Values estimated by a neural network for known or invented materials:

| crystal | space group | functional | predicted electronic band gap [eV] |
|---|---|---|---|
| Co2 Pt13 | P-1, no. 2 | ML-HSE06 | 0.00 |
| Ba2 Ge2 N5 | Imma, no. 74 | ML-HSE06 | 0.05 |